ML estimates for possibly hypothetical materials:

[ML-r2SCAN with HSE06 band edges] Ta2B on an AlGaN2 (000-1) substrate (remark: this method failed a lab check): electron barrier height = 1.20 eV
[ML-r2SCAN with HSE06 band edges] NbPt2 on ZnO(0001) (remark: this method failed a lab check): electron barrier height = -0.67 eV
[ML-r2SCAN with HSE06 band edges] Sc5Si3 on a CdZnTe2 (110) substrate (remark: this method failed a lab check): electron barrier height = 0.30 eV
[ML-r2SCAN with HSE06 band edges] MoSi2 on an AlN (0001) substrate (remark: this method failed a lab check): electron barrier height = 2.83 eV
[ML-r2SCAN with HSE06 band edges] RhBi on ZnSe(001) (remark: this method failed a lab check): electron barrier height = 1.31 eV
[ML-r2SCAN with HSE06 band edges] NbCrN on an AlGaN2 (000-1) substrate (remark: this method failed a lab check): electron barrier height = 1.94 eV
[ML-r2SCAN with HSE06 band edges] Zr5Ge3 on a GaN (10-10) substrate (remark: this method failed a lab check): electron barrier height = 0.81 eV
[ML-r2SCAN with HSE06 band edges] TiNi3 on a Si (001) substrate (remark: this method failed a lab check): electron barrier height = 0.48 eV
[ML-r2SCAN with HSE06 band edges] HfNi2Ga on GaN(10-10) (remark: this method failed a lab check): electron barrier height = 0.79 eV
[ML-r2SCAN with HSE06 band edges] ScPd on AlGaN2(000-1) (remark: this method failed a lab check): electron barrier height = 1.52 eV
[ML-r2SCAN with HSE06 band edges] Yb on a 3C-SiC (001) substrate (remark: this method failed a lab check): electron barrier height = 0.45 eV
[ML-r2SCAN with HSE06 band edges] YCu2 on a Ga2AsP (110) substrate (remark: this method failed a lab check): electron barrier height = 0.94 eV